## Sc2Te2Se (Imm2)
ML-r2SCAN+rVV10 results
remark: without LO-TO splitting
top zone-centre optical mode: 257 cm-1

## ZrCuS2 (P3m1), (0001) surface
ML-LDA results
electron work function: 4.56 eV

## ScAgSe2 (I-42d)
ML-HSE06 with spin-orbit coupling where it matters, over all directions results
electron band mass: 1.02 m₀

## Ga2Cu4MnMg (P4/mmm), (201) surface
an ML model of the study of adsorption in HSE06+D4 (starting from r2SCAN's structures) results
OH adsorption energy (HSE06+D4): -1.00 eV

## Mn3SrO4 (P-62c), (10-12) surface
ML-RPBE results
N adsorption energy (RPBE): 0.53 eV

## RhKSe2 (R-3m)
ML-r2SCAN+rVV10 results
modulus of rigidity: 33.8 GPa

## MgPdCd2 (Cmcm)
ML-r2SCAN results
predicted band gap E_g: 0.00 eV

## interface of potassium niobate with lead hafnate on a (001) PbHf0.25Sn0.75O3 substrate
an ML model of a dielectric-dependent hybrid with spin–orbit coupling results
remark: this method failed a lab check
valence band lineup (KNbO3 measured from PbHfO3): -0.50 eV

## ZrGa contact to F-terminated diamond(110)
ML-r2SCAN with HSE06 band edges results
remark: this method failed a lab check
n-type SBH: 0.62 eV

## SnCu2Cr2Si (Pmn21), (110) surface
ML-r2SCAN results
surface energy σ: 1.26 J/m^2

## amorphous In48Zn27Ga25 oxide
ML-r2SCAN+rVV10 results
remark: a learned potential made the glass
Young's modulus E: 105 GPa

## SnRh2SrSe (P21/m)
ML-r2SCAN results
Drude plasma frequency: 3.04 eV